Machine-learning estimates, not calculations

According to ML-predicted r²SCAN+rVV10, cubic SrF2(110) covered by rhombohedral KErS2(10-14) has a work of separation of 0.8 J/m².

At the ML-predicted r²SCAN+rVV10 level, orthorhombic SrV2O6(001) covered by cubic SrPd2(111) (remark: this method failed a lab check: work of separation) shows a work of separation of 1.3 J/m².

According to ML-predicted r²SCAN+rVV10, tetragonal Mn2Au(103) covered by cubic ScPd3(110) has a work of separation of 3 J/m².

At the ML-predicted r²SCAN+rVV10 level, Fm-3m Pt(111) on Fd-3m LiGa(110) shows a work of separation of 3.5 J/m².

At the ML-predicted r²SCAN+rVV10 level, Pnma PtSi(011) on I4/mmm Sr4As2O(110) (remark: this method failed a lab check: work of separation) shows a work of separation of 1.2 J/m².

According to ML-predicted r²SCAN+rVV10, I41/amd TbVO4(110) on Pmn21 Cu3AsS4(110) has a work of separation of 0.5 J/m².

According to ML-predicted r²SCAN+rVV10, the Mg(0001)/Ta2O5(111) interface (remark: this method failed a lab check: a work of adhesion's change between two substrates) has a work of separation of 1.1 J/m².

At the ML-predicted r²SCAN+rVV10 level, orthorhombic BaZnOS(011) covered by hexagonal Sc5Si3(0001) (remark: this method failed a lab check: work of separation) shows a work of separation of 1.9 J/m².